compound & space group & method & imaginary part of the interband dielectric function at 1.25 eV \\
\hline
Ho3SiC & Pm-3m & ML-DFT (r2SCAN) & 12.7 \\